Wherever a method is named below, the value is a machine-learned estimate of what it would give, not a calculation or measurement. Some random noise has been added.

The ML-estimated hybrid DFT (HSE06) association energy (neutral pair from neutral constituents, isolated defects minus complex) for the lithium–carbon complex (Li_Ga–C_i) in GaSb-I is 1.9 eV.
The ML-estimated hybrid DFT (HSE06) functional places the association energy (neutral defects, positive if bound) for a defect pair of a nickel interstitial defect and a sodium interstitial defect (Ni_i–Na_i) in diamond-cubic Ge (Fd-3m, cubic) at about 1.1 eV.
The relaxed interfacial work of separation for the Cu(001)/V-terminated V₂AlC(0001) (211 MAX structure) boundary decorated with 0.19 ML of N (remark: this method has passed no lab check, and failed one on pairs that react), according to ML-estimated r²SCAN+rVV10, is 3.69 J m-2.
Using ML-estimated hybrid DFT (HSE06), we find that the binding energy E_b (isolated defects minus complex) for neutral defects for the carbon–gold complex (CN–AuAl) in wurtzite aluminum nitride is 1.8 eV.
In the case of Ag(001) in contact with Sc₂O₃(110) (bixbyite structure) across an interface containing 3.7 atoms of F per square nanometre (remark: not checked against measurements), the interfacial work of separation (both surfaces relaxed, impurity retained by the one that binds it more strongly) from ML-estimated DFT (r2SCAN) is 1.3 J m-2.
The binding energy (positive if they attract) (between neutral defects) obtained with ML-estimated hybrid DFT (HSE06) for Co on Ge's site next to S on O's site in rutile GeO2 (P42/mnm) is about 1.3 eV.
The predicted binding energy for neutral pair from neutral constituents (> 0 is attractive) for a defect pair of substitutional H on the O site and the Pd interstitial in HfO2 (hafnia) (Pca2_1), using ML-estimated hybrid DFT (HSE06), is 4.44 eV.
For the Nb interstitial where Pd meets SiGe(100) (remark: an idealized interface), ML-estimated DFT (r2SCAN) gives the interface segregation energy (referenced to the dopant inside the semiconductor, negative if the best interface site attracts it) as about -2.16 eV.
At the ML-estimated r²SCAN+rVV10 level, the relaxed work of adhesion for the Ir(111)/CaSnO₃(001) (orthorhombic perovskite structure) stack with 10.1 F atoms per square nanometre between the layers (remark: this method failed a lab check: a work of adhesion's change between two substrates) is 2.3 J m-2.
The predicted bulk-to-interface segregation energy for substitutional Sb on the Si site at the plane of contact between a-TaYO₄ and Si(100) (remark: an idealized interface; a learned potential made the glass), using ML-estimated DFT (r2SCAN), is -0.6 eV.
The value we adopt for the ML-estimated r²SCAN+rVV10 relaxed work of separation (impurity left on the energetically preferred surface) of an interface holding C at an areal density of 6.7 nm^-2 between Hf(0001) and Ta₂C(01-11) (anti-CdI2 structure) (remark: this method has passed no lab check, and failed one on pairs that react) is about 4.8 J m-2.
